Neural-network predictions (not simulated directly)

According to ML-DFT-r2SCAN, Cu2ZnGeS4 (space group I-42m) has a Debye temperature of the mean phonon frequency of 405 K.
At the ML-DFT-r2SCAN level, TiIrCa₂O₆ (space group P2₁/c, No. 14) shows a Debye temperature of the mean phonon frequency of 652 K.
According to ML-r2SCAN+rVV10, Mg₃Ga₈Te₁₂PdSe₄ (space group Cm, No. 8) has a Debye temperature of the mean phonon frequency of 267 K.
At the ML-DFT-r2SCAN level, Pt₂Mo₃Zr₃O₁₉ (space group P1̄, No. 2) shows a Debye temperature of the mean phonon frequency of 745 K.
According to ML-DFT-r2SCAN, Cr₄BiAgO₁₄ (space group P3m1, No. 156) has a Debye temperature of the mean phonon frequency of 740 K.
According to ML-DFT-r2SCAN, Al₈Mn₅ (space group I4̄3m, No. 217) has a Debye temperature of the mean phonon frequency of 460 K.
At the ML-r2SCAN+U level, Mn₂Mg₉Ca₉As₄O₃₂ (space group Pmc2₁, No. 26) shows a Debye temperature of the mean phonon frequency of 717 K.
At the ML-DFT-r2SCAN level, Fe₃Mn₂Si₃ (space group R3, No. 146) shows a Debye temperature of the mean phonon frequency of 495 K.